A fitted model's guesses for known or invented materials (not calculations):

According to an ML model of a dielectric-dependent hybrid + spin-orbit coupling, β-In₀.₂₅Al₀.₇₅GaO₃/β-Al₀.₂₅In₀.₅Ga₁.₂₅O₃ on a (2̄01) β-AlIn₀.₂₅Ga₀.₇₅O₃ substrate (remark: this method failed a lab check) has a valence band offset (first layer relative to the second layer) of -0.35 eV.
According to ML-DFT (r2SCAN), the B_Lu–Lu_B double antisite in LuB (Fm3̄m, No. 225) (charge: 0) has an energy required to interchange two atoms on nearby lattice sites of 8.46 eV.
At the ML-r2SCAN with HSE06's shift level, melt-quenched amorphous Ta₀.₅₇Si₀.₄₃O₀.₄₅₂N₁.₂₂₂ (remark: a learned potential made the glass; this method failed a lab check) shows a predicted optical gap E_opt from Tauc extrapolation of 3.19 eV.
At the ML-r2SCAN+rVV10 level, a film of cubic FeRh(100) on cubic ZnSe(110) (remark: this method failed a lab check) shows an interface separation energy of 1.78 J/m^2.
According to ML-DFT (r2SCAN), LiSi₈Bi₇WO₂₉ (P3̄, No. 147) has an ε(0) of 19.9.
According to ML-r2SCAN+rVV10, melt-quenched amorphous (ZrO₂)₀.₇₉₃(Al₂O₃)₀.₀₈₄(HfO₂)₀.₀₈₉(B₂O₃)₀.₀₃₄ (remark: a learned potential made the glass) has a formation energy E_f of -3.56 eV/atom.
At the ML-r2SCAN+rVV10 level, Zn4Sb3P (Pc) shows a bulk elastic modulus of 62 GPa.
At the ML-r2SCAN+rVV10 level, B1 SnC shows a formation enthalpy of 0.26 eV/atom.
At the ML-hybrid DFT (HSE06) level, BeGeP₂ (Fmmm, No. 69) shows a predicted electronic band gap of 0.96 eV.
According to ML-r2SCAN+rVV10, Hf₆Ga₃Ge₇Te₂ (001) (I4̄m2, No. 119) has a surface formation energy of 0.28 J/m^2.
At the ML-DFT (r2SCAN) level, Pt₂Pd (P2₁/c, No. 14) shows an ω_p of 5.92 eV.
At the ML-DFT (r2SCAN) level, Ta₁₀Ag₂PtPb₂ (Cmmm, No. 65) shows a shear modulus μ of 40.5 GPa.
At the ML-r2SCAN with hybrid band edges level, a-DyO₁.₂₉N₀.₁₄/InAs (remark: a learned potential made the glass; this method failed a lab check; 4f levels left out) shows a ΔE_c (insulator relative to the semiconductor) of 2.83 eV.
At the ML-DFT (r2SCAN) level, AuGa₅Se₈ (F4̄3m, No. 216) shows an ε_∞ of 11.3.
According to ML-DFT (r2SCAN), La₂Sc₃Ni₅ (Pmmn, No. 59) has an ω_p of 2.64 eV.
According to ML-r2SCAN+rVV10, a dilute B solute on Bi's site in Bi (Cmce) has a heat of solution with respect to the pure elemental solute of 2.68 eV.
According to ML-DFT (r2SCAN), Cs₄BaCa₃As₄ (Pnma, No. 62) has a m_h of 2.94 m₀.
At the ML-r2SCAN+rVV10 with HSE06 band edges level, F-43m GaAs(111)B on I4/mmm Ba2ZrO4(001) shows a valence band offset (film relative to the substrate) of 2.69 eV.
At the ML-r2SCAN+rVV10 with HSE06 band edges level, As on Se's site in Bi4HgSe7 (P-3m1) (in the growth that favours it most) (remark: further charges may be stable) shows a formation energy (E_F = E_g/2) of 0.78 eV.
At the ML-DFT (r2SCAN) level, La8As4P3S (R-3m) shows a formation enthalpy of -1.95 eV/atom.
At the ML-DFT (r2SCAN) level, MgCu₂Ga (P6₃/mmc, No. 194) shows a shear modulus μ of 55 GPa.
According to ML-DFT (r2SCAN), ScPd2Ga on InGaP2(110) has a specific interfacial energy of 0.36 J/m^2.
At the ML-r2SCAN with HSE06's shift level, melt-quenched amorphous As₂₃Sb₁₈Te₃₇Se₂₂ (remark: a learned potential made the glass; this method failed a lab check) shows a predicted optical gap E_opt from Tauc extrapolation of 0.86 eV.
According to ML-r2SCAN with HSE06 band edges, Ge on B's site in ScBO3 (R-3c) (in the growth that favours it most) (remark: further charges may be stable) has a formation energy (E_F = E_g/2) of 1.51 eV.